Surrogate-model predictions for known or invented materials (not calculations):

TiTcPtAl (F-43m) by ML-r2SCAN (remark: without LO-TO splitting) → highest Γ-point phonon frequency 321 1/cm
SrPuSnCl4F4 (P-1), (001) slab by ML-r2SCAN+rVV10 → surface energy γ 0.2 J/m²
a-Si33.21Ti0.68O62.81N3.31 by an ML model of a learned potential → volumetric mass density 2.2 g/cm3
FeAl (P6/mmm), (0001) slab by ML-r2SCAN → WF 4.5 eV